{"compound": "Al3 Ca1 O7 Y1", "space_group": "P21", "system": "300 K", "method": "ML-r²SCAN", "isotope-pure lattice thermal conductivity (LTC) [W/m-K]": 2.00}
{"compound": "Ge2 Os3 Si1 Zn2", "space_group": "P-4n2", "system": "temperature: 300", "method": "ML-r²SCAN", "isotopically pure average lattice thermal conductivity at 300 K (r2SCAN, BTE) [W/m-K]": 2.08}